Rough figures, taken from calculations and perturbed at random

At the approximate HSE06 level, C in place of one Al atom next to C on the O site in sapphire (Al2O3) (remark: the host may rearrange around C_Al–C_O(+7); C_Al–C_O(+7) may not be converged; C_Al–C_O(+5) may not be converged; the host may rearrange around C_Al–C_O(+5); a level of C_Al–C_O may be missing) shows a transition level for +7/+5 relative to the VBM of 0.25 eV.
According to approximate HSE06, the N_O-Ta_Zr pair in m-ZrO2 has a +5/+3 thermodynamic level (from VBM) of 1.23 eV.
According to approximate HSE06, substitutional N on the P site next to a single N atom replacing P in zinc-blende GaP has an energy lowering upon pairing, N_P(0) + N_P(0) + e⁻ → N_P–N_P(-1) of -0.27 eV.
According to approximate HSE06, the Ti_Hf-H_i complex in ferroelectric orthorhombic HfO2 (remark: the host may rearrange around Ti_Hf(+2)) has a binding energy when E_F lies at the host's own trapped hole's level of -0.02 eV.
At the approximate HSE06 level, the nearest-neighbour configuration of Hf at a site normally held by Si and one Si atom in place of a host N atom in β-Si3N4 shows a pair binding energy at total charge -1 of 0.01 eV.
At the approximate r2SCAN level, vacancy-mediated Se diffusion in SiC in F-43m (3C, on Si's site, paired with a vacancy of Si, charge +1, unpaired electrons: 1) shows a migration enthalpy (in all three dimensions) of 5.73 eV.
According to approximate HSE06, B on Si's site next to P on Si's site in Si-I has a binding energy with pair and constituents neutral of 1.59 eV.
At the approximate HSE06 level, C on O's site next to C on O's site in α-quartz SiO2 in P3221 (remark: the host may rearrange around C_O–C_O(+2)) shows a position of the +2/0 level above the VBM of 2.8 eV.